Estimates, from a fitted model

Columns: ML-estimated heat conductivity [W/(m K)]; ML-estimated bulk modulus [GPa]; ML-estimated Debye θ [kelvin]; ML-estimated highest optical phonon frequency [cm⁻¹]; ML-estimated mean atomic volume [Å³ per atom]
NdSbSe2O is 1.5, 61, 215, 410, 23.0
SnTe2 (tin ditelluride) [I-42d, No. 122] is 1.5, 20, 147, 180, 34.0
Na3YLuTeF13 is 1.1, 49, 302, 550, 13.76
Al2V is 14, 120, 601, 400, 14.70
Al5CuS9 is 2.9, 90, 433, 480, 18.04
Cu12Bi4S13 is 0.54, 43, 193, 330, 19.34
TiMn3Cr6S14 is 2.8, 80, 366, 390, 18.16
KAg5Te3 is 0.21, 36, 137, 170, 26.1